Within ML-r2SCAN, AgBa3O6Ru [R-3c] is found to have an ε(0) of 19. Within ML-r2SCAN+U and HSE06, Ni3O5Sn [P-31m] is found to have an ε(0) of 10. Within ML-r2SCAN, Hf7O20Te3 [P2_1] is found to have an ε(0) of 21. Within ML-r2SCAN+U, with HSE06's ε∞, HgMnO12Te3 [P2/c] is found to have an ε(0) of 12. Cd4Fe6O12S [I-43m] was studied in ML-r2SCAN, where its ε(0) equals 9. Within ML-PBE0, Bi6NbO13Tl3 [Cmcm] is found to have an ε(0) of 34. AgKSb2Se4 [P1] was studied in ML-r2SCAN+rVV10, where its ε(0) equals 16. beta-beryllium dihydroxide was studied in ML-r2SCAN+U and HSE06, where its ε(0) equals 5.0.